Sb(0001)/zabuyelite-structured Li2CO3(001)
functional: ML-r²SCAN+rVV10 with HSE06 band edges
Φ_Bn: 4.08 eV